Estimates for ideal, clean interfaces

| crystal | theory | remark | result |
|---|---|---|---|
| ZrRu(100) with a Mo3Al2C(100) overlayer | estimated r2SCAN+rVV10 | - | work of separation per unit area 4.81 J m⁻² |
| Fm-3m HoS(100) on P21212 Pd7Se4(010) | estimated r2SCAN+rVV10 | - | work of separation per unit area 1.97 J m⁻² |
| FeNi3(100) with a NbIr(110) overlayer | estimated r2SCAN+rVV10 | - | work of separation per unit area 5.33 J m⁻² |
| rhodium(III) oxide (100) with a CZTS(001) overlayer | estimated r2SCAN+rVV10 | - | work of separation per unit area 2.02 J m⁻² |
| R-3m RbNdS2(10-11) on I4/mmm BaO2(001) | estimated r2SCAN+rVV10 | - | work of separation per unit area 0.34 J m⁻² |
| thallium indium disulfide (0001) with a Ni3Sn4(100) overlayer | estimated r2SCAN+rVV10 | this method failed a lab check: work of separation | work of separation per unit area 0.95 J m⁻² |
| sodium chloride (100) with a FeNi(001) overlayer | estimated r2SCAN+rVV10 | this method failed a lab check: work of separation | work of separation per unit area 0.45 J m⁻² |
| LuPd(110) with a technetium(0001) overlayer | estimated r2SCAN+rVV10 | - | work of separation per unit area 3.71 J m⁻² |
| Pm-3n V3Sn(110) on P42/nmc Nb4O5(100) | estimated r2SCAN+rVV10 | - | work of separation per unit area 4.89 J m⁻² |
| Sc4C3(100) with a zirconium monosilicide (010) overlayer | estimated r2SCAN+rVV10 | this method failed a lab check: work of separation | work of separation per unit area 2.16 J m⁻² |
| P63/mcm Ti5Si3(10-10) on Pm-3m Ti3InN(111) | estimated r2SCAN+rVV10 | - | work of separation per unit area 3.71 J m⁻² |
| cubic carbon(100) with a platinum digermanide (010) overlayer | estimated r2SCAN+rVV10 | this method failed a lab check: work of separation | work of separation per unit area 4.11 J m⁻² |
| ditantalum boride (101) with a Co2MnGe(100) overlayer | estimated r2SCAN+rVV10 | - | work of separation per unit area 5.4 J m⁻² |
| Mn2Au(001) with a tantalum trisulfide (10-2) overlayer | estimated r2SCAN+rVV10 | - | work of separation per unit area 2.15 J m⁻² |
| zinc tin phosphide (110) with a titanium monoxide (20-1) overlayer | estimated r2SCAN+rVV10 | this method failed a lab check: work of separation | work of separation per unit area 1.89 J m⁻² |
| Cu3Au(111) on a titanium monosilicide (110) substrate | estimated r2SCAN+rVV10 | this method has passed no lab check, and failed one on pairs that react | interface separation energy 2.84 J m⁻² |
| Pm-3m TbZn(110) on Fd-3m Ca2Ta2O7(110) | estimated r2SCAN+rVV10 | this method failed a lab check: work of separation | work of separation per unit area 1.68 J m⁻² |
| I4/mmm HfH2(112) on R-3m KLaTe2(10-14) | estimated r2SCAN+rVV10 | this method failed a lab check: work of separation | work of separation per unit area 1.21 J m⁻² |
| Fm-3m Pb(100) on Im-3m Mo(110) | estimated r2SCAN+rVV10 | - | work of separation per unit area 2.29 J m⁻² |
| 4H silicon carbide (0001)B with a Ta2GaC(0001) overlayer | estimated r2SCAN+rVV10 | this method failed a lab check: work of separation | work of separation per unit area 5.57 J m⁻² |
| manganese sulfide (100) with a niobium(110) overlayer | estimated r2SCAN+rVV10 | this method failed a lab check: work of separation | work of separation per unit area 2.21 J m⁻² |
| Ir(001) on Mo2C(110) (ζ-Fe2N structure) | estimated r2SCAN+rVV10 | this method has passed no lab check, and failed one on pairs that react | interface separation energy 5.4 J m⁻² |
| Co2FeAl(111) with a titanium diselenide (0001) overlayer | estimated r2SCAN+rVV10 | - | work of separation per unit area 1.59 J m⁻² |
| lutetium phosphate (110) with a BaPd(010) overlayer | estimated r2SCAN+rVV10 | this method failed a lab check: work of separation | work of separation per unit area 0.65 J m⁻² |
| calcium fluoride (111) with a Sm2O2Te(101) overlayer | estimated r2SCAN+rVV10 | - | work of separation per unit area 0.66 J m⁻² |
| potassium sulfide (110) with a titanium(10-11) overlayer | estimated r2SCAN+rVV10 | this method failed a lab check: work of separation | work of separation per unit area 1.2 J m⁻² |
| Pt(001) on SrO(110) (rock salt structure) | estimated r2SCAN+rVV10 | this method failed a lab check: a work of adhesion's change between two substrates | interface separation energy 1.71 J m⁻² |
| AuSn4(010) with a nickel monoboride (010) overlayer | estimated r2SCAN+rVV10 | - | work of separation per unit area 1.59 J m⁻² |
| P6/mmm MgB2(10-10) on P21/m HfS3(001) | estimated r2SCAN+rVV10 | this method failed a lab check: work of separation | work of separation per unit area 1.44 J m⁻² |
| P42/mnm V8N(100) on Fm-3m CaS(100) | estimated r2SCAN+rVV10 | this method failed a lab check: work of separation | work of separation per unit area 1.55 J m⁻² |
| Y3TaO7(100) with a PrPt2(110) overlayer | estimated r2SCAN+rVV10 | this method failed a lab check: work of separation | work of separation per unit area 2.21 J m⁻² |
| Pm-3n Nb3Pt(111) on Cmcm CaSO4(100) | estimated r2SCAN+rVV10 | this method failed a lab check: work of separation | work of separation per unit area 1.01 J m⁻² |